Surrogate-model predictions

{"compound": "L12 ThRh3(100) on a brownmillerite Ba2In2O5(100) substrate", "method": "ML-estimated r2SCAN+rVV10", "remark": "this method failed a lab check: work of separation", "W_sep [J m⁻²]": 2.4}
{"compound": "rhombohedral Sb2TeSe2(0001) on a tetragonal Bi2O2Se(112) substrate", "method": "ML-estimated r2SCAN+rVV10", "W_sep [J m⁻²]": 0.3}
{"compound": "cubic CaTe(100) on a trirutile MgSb2O6(100) substrate", "method": "ML-estimated r2SCAN+rVV10", "W_sep [J m⁻²]": 1.1}
{"compound": "α-V3S(110) on a hexagonal SrPd5(0001) substrate", "method": "ML-estimated r2SCAN+rVV10", "W_sep [J m⁻²]": 3.4}
{"compound": "cubic LaPt2(111) on a cubic Ca(110) substrate", "method": "ML-estimated r2SCAN+rVV10", "W_sep [J m⁻²]": 2.2}
{"compound": "film of Au(001) on corundum-type In2O3(0001)", "method": "ML-estimated r2SCAN+rVV10", "remark": "this method failed a lab check: a work of adhesion's change between two substrates", "W_sep [J m⁻²]": 1.1}
{"compound": "orthorhombic FeB(001) on an orthorhombic KNbO3(100) substrate", "method": "ML-estimated r2SCAN+rVV10", "remark": "this method failed a lab check: work of separation", "W_sep [J m⁻²]": 0.6}
{"compound": "cubic YbHg(111) on an α-V2C(010) substrate", "method": "ML-estimated r2SCAN+rVV10", "W_sep [J m⁻²]": 2.5}
{"compound": "cubic MgAl2O4(111) on an orthorhombic SrCO3(001) substrate", "method": "ML-estimated r2SCAN+rVV10", "W_sep [J m⁻²]": 2.1}
{"compound": "A15 Nb3Te(100) on a cubic HfC(100) substrate", "method": "ML-estimated r2SCAN+rVV10", "W_sep [J m⁻²]": 2.9}
{"compound": "TiSi2(010) [Cmcm] on a cubic LaPd3(110) substrate", "method": "ML-estimated r2SCAN+rVV10", "W_sep [J m⁻²]": 3.4}
{"compound": "Fm-3m ScAs(100) on P4/mmm TiAl(001)", "method": "ML-estimated r2SCAN+rVV10", "W_sep [J m⁻²]": 3.7}